Estimated by a model fitted to DFT

Task: estimate the surrogate r²SCAN+rVV10 result for MgAu(110) (Pm-3m) deposited on BeSiN2(100) (Pna21) (remark: this method failed a lab check: work of separation).
Answer: work of separation W_sep 2.44 J/m^2

Task: estimate the surrogate r²SCAN+rVV10 result for SrPd5(0001) (P6/mmm) deposited on NbGa3(001) (I4/mmm).
Answer: work of separation W_sep 4.03 J/m^2

Task: estimate the surrogate r²SCAN+rVV10 result for Dy(0001) (P63/mmc) deposited on Cu2SnTe3(101) (Imm2).
Answer: work of separation W_sep 2.06 J/m^2

Q: What does surrogate r²SCAN+rVV10 give for Hf2S(0001) (P63/mmc) deposited on LaZn(111) (Pm-3m)?
A: The work of separation W_sep is 2.65 J/m^2.

Q: What does surrogate r²SCAN+rVV10 give for LaZn(111) (Pm-3m) deposited on WN(10-10) (P-6m2)?
A: The work of separation W_sep is 2.26 J/m^2.

Task: estimate the surrogate r²SCAN+rVV10 result for SiO2(001) (I-42d) deposited on LiTa3O8(010) (C2/c).
Answer: work of separation W_sep 2.01 J/m^2

Task: estimate the surrogate r²SCAN+rVV10 result for Pm-3m RbCaF3(110) on Immm Rb2PtS2(011).
Answer: work of separation W_sep 0.54 J/m^2

Q: What does surrogate r²SCAN+rVV10 give for P63/mmc Os(0001) on I4/mmm Na2HgO2(001) (remark: this method failed a lab check: work of separation)?
A: The work of separation W_sep is 0.75 J/m^2.

Task: estimate the surrogate r²SCAN+rVV10 result for Hf(0001) on MgTiO3(0001) (ilmenite structure) (remark: this method failed a lab check: a work of adhesion's change between two substrates).
Answer: work of separation W_sep 2.24 J/m^2

Task: estimate the surrogate r²SCAN+rVV10 result for Imma BaAg2(011) on P63/mmc V2GaC(10-10).
Answer: work of separation W_sep 1.14 J/m^2

Task: estimate the surrogate r²SCAN+rVV10 result for MoB2(01-12) (R-3m) deposited on MnIr(110) (P4/mmm).
Answer: work of separation W_sep 4.08 J/m^2

Q: What does surrogate r²SCAN+rVV10 give for TaN(10-11) (P-62m) deposited on Cs2SnCl6(100) (Fm-3m) (remark: this method failed a lab check: work of separation)?
A: The work of separation W_sep is 0.43 J/m^2.

Q: What does surrogate r²SCAN+rVV10 give for Zn(0001) (P63/mmc) deposited on Ta3B2(100) (P4/mbm)?
A: The work of separation W_sep is 3.12 J/m^2.

Task: estimate the surrogate r²SCAN+rVV10 result for LaCd(110) (Pm-3m) deposited on HgF2(110) (Fm-3m) (remark: this method failed a lab check: work of separation).
Answer: work of separation W_sep 6.1 J/m^2

Q: What does surrogate r²SCAN+rVV10 give for Pd3S(001) (Cmcm) deposited on Cs(100) (Im-3m)?
A: The work of separation W_sep is 1.36 J/m^2.

Task: estimate the surrogate r²SCAN+rVV10 result for Pm-3m LuPd(110) on Pm-3m RuAl(110).
Answer: work of separation W_sep 3.55 J/m^2

Q: What does surrogate r²SCAN+rVV10 give for NbAu2(10-10) (P6/mmm) deposited on PdGe(101) (Pnma)?
A: The work of separation W_sep is 3.6 J/m^2.

Q: What does surrogate r²SCAN+rVV10 give for Re(10-10) (P63/mmc) deposited on Ta2B(001) (I4/mcm)?
A: The work of separation W_sep is 5.79 J/m^2.

Task: estimate the surrogate r²SCAN+rVV10 result for the CaMoO4(001)/La(001) interface (remark: this method failed a lab check: a work of adhesion's change between two substrates).
Answer: work of separation W_sep 1.59 J/m^2

Task: estimate the surrogate r²SCAN+rVV10 result for R32 Ga7Te10(01-12) on Fd-3m ZnGa2O4(110).
Answer: work of separation W_sep 0.8 J/m^2

Task: estimate the surrogate r²SCAN+rVV10 result for I-42m V3S(101) on Im-3m Na(110).
Answer: work of separation W_sep 1.08 J/m^2

Q: What does surrogate r²SCAN+rVV10 give for NaH(100) (Fm-3m) deposited on LiB3O5(100) (Pna21)?
A: The work of separation W_sep is 0.46 J/m^2.

Q: What does surrogate r²SCAN+rVV10 give for R-3m MoB2(10-11) on I41/amd Sn(110)?
A: The work of separation W_sep is 2.67 J/m^2.

Q: What does surrogate r²SCAN+rVV10 give for P63/mmc La(0001) on Pbcn W2C(111)?
A: The work of separation W_sep is 3.35 J/m^2.

Task: estimate the surrogate r²SCAN+rVV10 result for PtTe2(0001) (P-3m1) deposited on FeSn(0001) (P6/mmm).
Answer: work of separation W_sep 1.28 J/m^2

Q: What does surrogate r²SCAN+rVV10 give for Fm-3m CaSe(100) on Fm-3m NaBr(100)?
A: The work of separation W_sep is 0.69 J/m^2.

Q: What does surrogate r²SCAN+rVV10 give for V3Ge(100) (Pm-3n) deposited on TiGa3(112) (I4/mmm)?
A: The work of separation W_sep is 3.17 J/m^2.

Q: What does surrogate r²SCAN+rVV10 give for ZrO2(100) (P42/nmc) deposited on LaAlO3(110) (Pm-3m)?
A: The work of separation W_sep is 2.29 J/m^2.

Task: estimate the surrogate r²SCAN+rVV10 result for Zr3GeO8(101) (I-42m) deposited on BaMg2Sb2(10-11) (P-3m1).
Answer: work of separation W_sep 1.36 J/m^2

Q: What does surrogate r²SCAN+rVV10 give for P6/mmm YSi2(11-20) on P63mc PbI2(0001) [4H polytype] (remark: this method failed a lab check: work of separation)?
A: The work of separation W_sep is 0.34 J/m^2.

Task: estimate the surrogate r²SCAN+rVV10 result for La(001) on NbO(110) (niobium monoxide structure) (remark: this method has passed no lab check, and failed one on pairs that react).
Answer: work of separation W_sep 3.03 J/m^2

Task: estimate the surrogate r²SCAN+rVV10 result for TiGa3(101) (I4/mmm) deposited on BaGeO3(001) (P212121) (remark: this method failed a lab check: work of separation).
Answer: work of separation W_sep 0.75 J/m^2